Surrogate-model predictions for real and hypothetical materials (not calculations).

| Compound | Symmetry | System | Method | Remark | Result |
|---|---|---|---|---|---|
| orthorhombic KCdBr₃ | Pnma | (101) facet | ML-r2SCAN+rVV10 | - | E_vac − E_VBM 6.7 eV |
| fcc tungsten | - | dilute limit of Mg doping | ML-r²SCAN | - | enthalpy of dissolution of the solute from its elemental form 1.4 eV |
| orthorhombic SnBrCl | Pnma | - | ML-r2SCAN+rVV10 | - | electron effective mass 0.6 mₑ |
| amorphous Si-Sr-O-N (cation ratio Si:Sr = 52:48, N/(N+O) = 0.42) | - | - | ML-r2SCAN with HSE06's shift | a learned potential made the glass; this method failed a lab check | estimated optical band gap (Tauc) 4.2 eV |
| amorphous Si₀.₇₅₇N₀.₂₄₃:H (30 at.% H, ρ = 2.172 g/cm³) | - | - | ML-r²SCAN | a learned potential made the glass | εs 10 |
| Na3CrF4 | Pm-3m | - | ML-HSE06 | - | estimated energy band gap 0.0 eV |
| rhombohedral TlZn₄Sb₃O₁₂ | R3 | (011̄2) facet, from the bulk band edges | ML-r²SCAN | - | E_vac − E_VBM 6.4 eV |
| amorphous B56Zr22Nb22 oxide | - | - | ML-r2SCAN+rVV10 | a learned potential made the glass | energy of formation -2.8 eV atom⁻¹ |
| orthorhombic In₃FeF₆ | Fmmm | - | ML-r²SCAN | - | estimated energy band gap 0.7 eV |
| ZnAl₂O₄ (110) (Fd3̄m) on a LaInO₃ (001) (Pnma) substrate | - | - | ML-r2SCAN+rVV10 with HSE06 band edges | - | valence band step from LaInO₃ to ZnAl₂O₄ -0.4 eV |
| rhombohedral In₃ScS₆ | R3̄ | (101̄1) facet, from the bulk band edges | ML-r2SCAN+rVV10 | - | E_vac − E_VBM 6.7 eV |
| amorphous Si-Ta-O-N (cation ratio Si:Ta = 90:10, N/(N+O) = 0.55) | - | - | ML-r2SCAN with HSE06's shift | a learned potential made the glass; this method failed a lab check | estimated optical band gap (Tauc) 3.8 eV |
| In (101)/KTaO₃ (110) stack | - | - | ML-r2SCAN+rVV10 with HSE06 band edges | - | electron barrier height -0.6 eV |
| tetragonal Ni₃PdZn₄ | P4/mmm | - | ML-r²SCAN | - | plasma energy ħω_p 6.0 eV |
| NbN (101̄0) (P6̄m2) grown on NbP (103) (I4₁md) | - | - | ML-r2SCAN+rVV10 | this method failed a lab check | separation work 1.6 J/m2 |
| monoclinic YWN₃ | P2₁/m | (001) facet, from the bulk band edges | ML-HSE06 | - | E_vac − E_VBM 6.5 eV |